Values estimated by a neural network for real and hypothetical materials.

tetragonal Li₂HgPb₅ (space group I4̄2m); ML-r2SCAN; elastic shear modulus: 8.1 GPa
tetragonal SrInBi (space group P4/nmm); ML-r²SCAN+rVV10; elastic shear modulus: 11.9 GPa
rhombohedral LuYMgHfO₆ (space group R3); ML-r2SCAN; elastic shear modulus: 81 GPa
orthorhombic ZrTi₃Bi (space group Cccm); ML-r2SCAN; elastic shear modulus: 43.1 GPa